Estimated by a model fitted to DFT

Ti₂GaN(0001) [P6₃/mmc]/Er(10-11) [P6₃/mmc] interface | estimated r2SCAN+rVV10 | work of separation 3.25 J/m²
P4132 Nb3Al2C(110) on I4/mmm Gd2BiO2(101) | estimated r2SCAN+rVV10 | work of separation 1.93 J/m²
WN(10-10) [P-6m2]/WS₂(0001) [P6₃/mmc] interface | estimated r2SCAN+rVV10 (remark: this method failed a lab check: work of separation) | work of separation 0.45 J/m²
Ti(0001) on HfC(110) (rock salt structure) | estimated r2SCAN+rVV10 (remark: this method has passed no lab check, and failed one on pairs that react) | work of separation 5.21 J/m²
Pna21 CdP2(010) on R-3c Ga2O3(01-12) | estimated r2SCAN+rVV10 | work of separation 0.79 J/m²
Pn-3m Ag2O(110) on Fddd Ag2SO4(011) | estimated r2SCAN+rVV10 | work of separation 1.09 J/m²
Pm-3m MgPd(110) on Im-3m Nb(110) | estimated r2SCAN+rVV10 | work of separation 2.95 J/m²
Os(10-10) [P6₃/mmc]/PtS(101) [P4₂/mmc] interface | estimated r2SCAN+rVV10 (remark: this method failed a lab check: work of separation) | work of separation 2.85 J/m²
Pmmn TaNi3(100) on Fm-3m YB12(111) | estimated r2SCAN+rVV10 | work of separation 5.9 J/m²
P-6m2 WC(10-10) on P42/nmc Zn3P2(001) | estimated r2SCAN+rVV10 (remark: this method failed a lab check: work of separation) | work of separation 1.71 J/m²
Y₂C(0001) [R-3m]/Li₂Te(111) [Fm-3m] interface | estimated r2SCAN+rVV10 (remark: this method failed a lab check: work of separation) | work of separation 0.65 J/m²
MoO₂(100) [P4₂/mnm]/AlPO₄(10-10) [P3₁21] interface | estimated r2SCAN+rVV10 (remark: this method failed a lab check: work of separation) | work of separation 1.25 J/m²
LaGa₂(10-11) [P6/mmm]/CsPbF₃(110) [Pm-3m] interface | estimated r2SCAN+rVV10 (remark: this method failed a lab check: work of separation) | work of separation 0.97 J/m²
RbAlF₄(111) [P4/mbm]/TiO₂(101) [P4₂/mnm] interface | estimated r2SCAN+rVV10 | work of separation 0.82 J/m²
Pm-3m Ti3InN(100) on I-4 Ni3P(110) | estimated r2SCAN+rVV10 | work of separation 3.81 J/m²
Cr(110)/rutile-type SiO₂(100) | estimated r2SCAN+rVV10 (remark: this method failed a lab check: a work of adhesion's change between two substrates) | work of separation 1.06 J/m²